* interface between HfAl3 and c-BN(110): ML-r2SCAN with HSE06 band edges (remark: this method failed a lab check) n-type Schottky barrier 2.73 eV
* interface between Ni3B and ZnO(000-1): ML-r2SCAN with HSE06 band edges (remark: this method failed a lab check) n-type Schottky barrier -0.16 eV
* interface between TiNi2Ga and AlGaN2(000-1): ML-r2SCAN with HSE06 band edges (remark: this method failed a lab check) n-type Schottky barrier 1.75 eV
* Lu5Si3 on c-BN(001): ML-r2SCAN with HSE06 band edges (remark: this method failed a lab check) n-type Schottky barrier 3.21 eV
* TiSi2 on AlN(0001): ML-r2SCAN with HSE06 band edges (remark: this method failed a lab check) n-type Schottky barrier 2.68 eV
* RhO2 on Si(111): ML-r2SCAN with HSE06 band edges (remark: this method failed a lab check) n-type Schottky barrier 0.54 eV
* interface between YCu2 and β-Ga2O3(100): ML-r2SCAN with HSE06 band edges (remark: this method failed a lab check) n-type Schottky barrier 0.08 eV
* SrGe on GaP(110): ML-r2SCAN with HSE06 band edges (remark: this method failed a lab check) n-type Schottky barrier 1.12 eV
* interface between NbNi3 and Si(110), with In segregation: ML-r2SCAN with HSE06 band edges (remark: this method failed a lab check) n-type Schottky barrier 0.53 eV
* LaCu2 on AlGaN2(000-1): ML-r2SCAN with HSE06 band edges (remark: this method failed a lab check) n-type Schottky barrier 2.26 eV
* interface between YIn and SiGe(001): ML-r2SCAN with HSE06 band edges (remark: this method failed a lab check) n-type Schottky barrier 0.33 eV
* LuSi on Ge(001): ML-r2SCAN with HSE06 band edges (remark: this method failed a lab check) n-type Schottky barrier 0.34 eV
* AuSn on InAlP2(001): ML-r2SCAN with HSE06 band edges (remark: this method failed a lab check) n-type Schottky barrier 1.24 eV
* Gd on 6H-SiC(0001): ML-r2SCAN with HSE06 band edges (remark: this method failed a lab check; 4f levels left out) n-type Schottky barrier 0.87 eV
* interface between YPd3 and AlSb(001): ML-r2SCAN with HSE06 band edges (remark: this method failed a lab check) n-type Schottky barrier 0.90 eV
* interface between YNi and InGaP2(110): ML-r2SCAN with HSE06 band edges (remark: this method failed a lab check) n-type Schottky barrier 0.73 eV
* interface between Hf2Si and H-terminated diamond(001): ML-r2SCAN with HSE06 band edges (remark: this method failed a lab check) n-type Schottky barrier 4.75 eV
* YNi3 on Si(110): ML-r2SCAN with HSE06 band edges (remark: this method failed a lab check) n-type Schottky barrier 0.42 eV
* interface between FeB4 and BeTe(001): ML-r2SCAN with HSE06 band edges (remark: this method failed a lab check) n-type Schottky barrier 1.68 eV
* interface between Ga and InAlP2(001): ML-r2SCAN with HSE06 band edges (remark: this method failed a lab check) n-type Schottky barrier 1.20 eV
* Er on GaN(000-1): ML-r2SCAN with HSE06 band edges (remark: this method failed a lab check; 4f levels left out) n-type Schottky barrier 0.33 eV
* interface between Pt5Ga3 and Si(001), with S segregation: ML-r2SCAN with HSE06 band edges (remark: this method failed a lab check) n-type Schottky barrier 0.51 eV
* interface between ScSi and GaN(10-10): ML-r2SCAN with HSE06 band edges (remark: this method failed a lab check) n-type Schottky barrier 0.92 eV
* interface between Hf5Si3 and AlN(10-10): ML-r2SCAN with HSE06 band edges (remark: this method failed a lab check) n-type Schottky barrier 2.38 eV
* FeB4 on N-terminated diamond(001): ML-r2SCAN with HSE06 band edges (remark: this method failed a lab check) n-type Schottky barrier 3.14 eV
* interface between TiTe and InAs(110): ML-r2SCAN with HSE06 band edges (remark: this method failed a lab check) n-type Schottky barrier -0.53 eV
* Ca on β-Ga2O3(001): ML-r2SCAN with HSE06 band edges (remark: this method failed a lab check) n-type Schottky barrier -0.13 eV
* IrSi on diamond(111): ML-r2SCAN with HSE06 band edges (remark: this method failed a lab check) n-type Schottky barrier 4.64 eV
* interface between CaSi2 and 4H-SiC(000-1): ML-r2SCAN with HSE06 band edges (remark: this method failed a lab check) n-type Schottky barrier 2.63 eV
* interface between VIr and Ge(111): ML-r2SCAN with HSE06 band edges (remark: this method failed a lab check) n-type Schottky barrier 0.61 eV
* interface between IrGe and Ge(001): ML-r2SCAN with HSE06 band edges (remark: this method failed a lab check) n-type Schottky barrier 0.69 eV
* interface between MgAu and 3C-SiC(001): ML-r2SCAN with HSE06 band edges (remark: this method failed a lab check) n-type Schottky barrier 0.48 eV